Machine-learning estimates, not calculations

ML-estimated HSE06 run on beta-Ga2O3 (C2/m), C_Ga-Cr_i complex (remark: shallow levels aren't counted) finished: thermodynamic charge transition level (+3/+2) from the valence band = 2.49 eV
estimated HSE06 run on Hf0.5Zr0.5O2 in hafnia's polar orthorhombic form, with Hf and Zr in alternate (001) planes, W substituting for Hf directly beside the Cu_i defect (remark: shallow levels aren't counted) finished: thermodynamic charge transition level (0/-1) from the valence band = 4.68 eV
estimated HSE06 run on baddeleyite-type HfO2, As on the Hf site next to substitutional Se on the O sublattice (remark: shallow levels aren't counted) finished: +1/-1 level, VBM-referenced = 3.43 eV
ML-HSE06 run on tetragonal SrTiO3 (I4/mcm), Zr_Ti-Fe_i complex (remark: shallow levels aren't counted) finished: transition level above valence band (+1/0) = 3.24 eV
ML-predicted HSE06 run on zinc-blende GaP, Cu_Ga-Zn_Ga pair (remark: shallow levels aren't counted) finished: ε(0/-1) referenced to the valence band edge = 0.12 eV
ML-predicted HSE06 run on CuAu-I ordered InGaAs2 (P-4m2), single F atom replacing As immediately neighbouring a single S atom replacing As, an ordered alloy (remark: shallow levels aren't counted) finished: E(+3/+1) − E_VBM = 0.13 eV
surrogate HSE06 run on rock-salt MgO, N in place of one O atom paired with substitutional Zn on the Mg sublattice (remark: shallow levels aren't counted) finished: ε(0/-1) above the valence band maximum = 2.45 eV
ML-estimated HSE06 run on anatase (TiO2), complex of As on the O sublattice and the V_Ti defect at nearest-neighbour separation (remark: shallow levels aren't counted) finished: transition level for -3/-5 relative to the VBM = 3.19 eV
ML-HSE06 run on wurtzite AlN, complex of iron replacing an aluminum atom and substitutional magnesium on the aluminum sublattice (remark: shallow levels aren't counted) finished: 0/-1 level, VBM-referenced = 1.09 eV
surrogate HSE06 run on zinc-blende ZnS, Li_Zn-Re_Zn complex (remark: shallow levels aren't counted) finished: transition level above valence band (0/-1) = 2.81 eV
ML-HSE06 run on bixbyite In2O3, Zn on In's site next to interstitial Ni (remark: shallow levels aren't counted) finished: E(+2/+1) − E_VBM = 0.06 eV
ML-HSE06 run on orthorhombic Si2N2O, complex of substitutional C on the O sublattice and Sb replacing a Si atom (remark: shallow levels aren't counted) finished: ε(-1/-3) − E_V = 5.77 eV
ML-estimated HSE06 run on HfSiO4 (I41/amd), N atom at an interstitial site beside a Mo atom occupying a Hf site (remark: shallow levels aren't counted) finished: -2/-3 thermodynamic level (from VBM) = 5.94 eV
ML-HSE06 run on zinc-blende CdTe, tungsten substituting for cadmium beside indium in place of one cadmium atom (remark: shallow levels aren't counted) finished: ε(+3/+2) − E_V = 0.39 eV
ML-estimated HSE06 run on C-type Sc2O3, nearest-neighbour configuration of an extra Na atom between lattice sites and a vacant Sc site (remark: shallow levels aren't counted) finished: +1/-2 level relative to the VBM = 1.42 eV
ML-predicted HSE06 run on monoclinic ZrO2 (P21/c), Sr_Zr-V_Zr pair (remark: shallow levels aren't counted) finished: -4/-6 charge-state transition energy above the VBM = 2.79 eV
ML-estimated HSE06 run on wurtzite GaN, single Ga vacancy directly beside the Be_i defect (remark: shallow levels aren't counted) finished: ε(+1/0) referenced to the valence band edge = 0.61 eV
ML-predicted HSE06 run on 3C-SiC, Na_i-Si_i pair (remark: shallow levels aren't counted) finished: thermodynamic +1/0 level above the valence band = 2.1 eV
surrogate HSE06 run on α-quartz GeO2, O on Ge's site next to a vacancy of Ge (remark: shallow levels aren't counted) finished: transition level for +1/0 relative to the VBM = 1.99 eV
surrogate HSE06 run on cubic Y2O3 (Ia-3), one Zn atom in place of a host Y atom and interstitial H side by side (remark: shallow levels aren't counted) finished: +2/+1 thermodynamic level (from VBM) = 0.57 eV
ML-estimated HSE06 run on cassiterite (SnO2), C on O's site next to Sb on Sn's site (remark: shallow levels aren't counted) finished: ε(+3/0) above the valence band maximum = 2.08 eV
surrogate HSE06 run on diamond, Sn_C substitution paired with titanium in place of one carbon atom (remark: shallow levels aren't counted) finished: thermodynamic +2/+1 level above the valence band = 0.29 eV
surrogate HSE06 run on crystalline InGaZnO4, with Ga and Zn ordered in rows, As on Ga's site next to P on O's site (remark: shallow levels aren't counted) finished: location of ε(+3/+1) above the valence band edge = 1.11 eV
ML-estimated HSE06 run on zircon, ZrSiO4, Br_O-C_Zr pair (remark: shallow levels aren't counted) finished: transition level for -3/-4 relative to the VBM = 6.13 eV